Surrogate-model predictions

ML-estimated HSE06 predicts that one C atom in place of a host Si atom and K occupying one Si site side by side in low quartz (SiO2) has a binding energy (positive if they attract) (C_Si(0) + K_Si(0) → C_Si–K_Si(0)) of 2.16 eV.

estimated r2SCAN gives the +2 state of Hf_int in zinc-blende BAs a kinetic barrier to long-range diffusion of 2.01 eV.

ML-estimated HSE06 predicts that interstitial cobalt adjacent to interstitial vanadium in baddeleyite-type hafnium oxide (remark: shallow levels aren't counted) has an E(+/0) - E_VBM of 4.05 eV.

ML-predicted HSE06 predicts that one P atom in place of a host C atom and the Al-on-C substitution side by side in 4H-SiC (space group P63mc) has a fixed-charge binding energy (q = 0) of 0.33 eV.

estimated r2SCAN gives interstitially diffusing Sb, q = +1 in Al2O3 (space group C2/m) (θ-phase) an activation energy for migration of 0.48 eV.

ML-HSE06 gives vanadium migration by the interstitial mechanism in Si (space group Fd-3m) (diamond-cubic, charge +1) a migration barrier of 1.16 eV.

surrogate HSE06 gives a complex of silicon in place of one oxygen atom and silicon on the zirconium site in monoclinic ZrO2 (space group P21/c) (remark: shallow levels aren't counted) a charge transition level (+4/+2) below the conduction band minimum of 2.4 eV.

ML-predicted HSE06 predicts that a complex of P on the Si sublattice and an extra Be atom between lattice sites at nearest-neighbour separation in β-Si3N4 has an energy gain upon P_Si(0) + Be_i(0) → P_Si–Be_i(0) of 2.85 eV.

surrogate r2SCAN predicts that the P interstitial in the +1 charge state in bixbyite In2O3 has a migration enthalpy of 1.56 eV.

ML-predicted HSE06 gives the nearest-neighbour configuration of F at an interstitial site and Be at an interstitial site in ZnTe (space group F-43m) a binding energy (positive if they attract) (between neutral defects) of 1.43 eV.

ML-estimated HSE06 gives the B_Ga-C_i pair in cubic GaAs (remark: shallow levels aren't counted) a transition level for +1/0 relative to the VBM of 0.28 eV.

ML-HSE06 predicts that Li on Ga's site next to interstitial C in beta-Ga2O3 (space group C2/m) has a binding energy in the neutral charge state of 5.69 eV.